Estimates, from a fitted model

# ML-estimated thermal conductivity [W/(cm K)]; ML-estimated Debye temperature [K]
Ca3Sm2Mg3Ge3O15 = 0.0233, 502
EuCoS3 [P4mm] = 0.0246, 291
MgSi0.25Se0.75N2Yb0.02O0.03 = 0.0472, 395
MnBi3SbTe7 = 0.0102, 160
SiAg8Se6 = 0.00247, 151
Na0.8Rb0.2F [Fm-3m] = 0.0425, 395
CaCrS2 = 0.0278, 332
Te2KLu = 0.0206, 182
Mg1.6Sr0.4SiS4 = 0.0162, 366
SbS3 = 0.0201, 209
Ga5AgS8 = 0.0192, 287
InSbSe3 = 0.0069, 175
SrNd6Ti6SeO25 = 0.0171, 487
Hf0.87Zr0.13B2 = 1.04, 730
Ba4Y3ErO10 = 0.0127, 357
TlBiO2 = 0.0186, 157
KYSe2 = 0.0320, 256
Be4WO7 = 0.082, 689
YNiSe = 0.083, 278
Ti4N2O5 = 0.0454, 705
Cs0.02Tl0.98Se = 0.00446, 127
K9SbTe6 [I4/mcm] = 0.0066, 146
ZnSnP0.05As1.95 [I-42d] = 0.0403, 284
FeSr2 = 0.0479, 145
NbTl3S4 = 0.00447, 132
Zn0.6Sr0.4F2 [Fm-3m] = 0.0225, 335
FeVSbO6 = 0.074, 587
CaY2S4 = 0.0243, 322
K3WN3 = 0.0225, 252
Zr0.91Gd0.09O1.926 = 0.0326, 540
K2Al12Se19 = 0.0132, 227
B2PbO4 [Cc] = 0.0296, 363